- Cmcm LaRh(010) on I41/amd HfSiO4(110): ML-r2SCAN+rVV10 with HSE06 band edges (remark: this method failed a lab check) electron injection barrier 1.80 eV
- I41md NbAs(001) on C2/c ZrMo2O8(001): ML-r2SCAN+rVV10 with HSE06 band edges (remark: this method failed a lab check) electron injection barrier 0.46 eV
- Pnma TiSi(001) on P63/mmc K3P(10-10): ML-r2SCAN+rVV10 with HSE06 band edges (remark: this method failed a lab check) electron injection barrier -0.08 eV
- tetragonal TiAl3 (101)/tetragonal CdZnTe2 (100) [zincblende (110)] contact: ML-r2SCAN+rVV10 with HSE06 band edges (remark: this method failed a lab check) electron injection barrier 0.45 eV